Within ML-r2SCAN meta-GGA, BaV2O6 [P21/c] (remark: without LO-TO splitting) is found to have a highest Γ-point phonon frequency of 939 cm^-1.
Sr(N3)Cl [P-6m2] was studied in ML-PBE0 (remark: without LO-TO splitting), where its highest Γ-point phonon frequency equals 2308 cm^-1.
Within ML-r2SCAN+rVV10, C<sub>12</sub>H<sub>36</sub>Cl<sub>2</sub>MoP<sub>4</sub> [I-42m, No. 121] (remark: without LO-TO splitting) is found to have a highest Γ-point phonon frequency of 3162 cm^-1.
Within ML-r2SCAN+U, the lithium manganese oxide Li<sub>3</sub>MnO<sub>4</sub> [I-42m, No. 121] (remark: without LO-TO splitting) is found to have a highest Γ-point phonon frequency of 778 cm^-1.
Within ML-r2SCAN meta-GGA, O<sub>8</sub>S<sub>2</sub>SbTl [P-3, No. 147] (remark: without LO-TO splitting) is found to have a highest Γ-point phonon frequency of 1214 cm^-1.
Within ML-r2SCAN meta-GGA, NaCa3RuO6 [R-3c] (remark: without LO-TO splitting) is found to have a highest Γ-point phonon frequency of 687 cm^-1.
C<sub>3</sub>CdKN<sub>3</sub>O<sub>3</sub> [Pnma, No. 62] was studied in ML-r2SCAN meta-GGA (remark: without LO-TO splitting), where its highest Γ-point phonon frequency equals 1997 cm^-1.
Within ML-r2SCAN meta-GGA, RhCSe [Pca21] (remark: without LO-TO splitting) is found to have a highest Γ-point phonon frequency of 1097 cm^-1.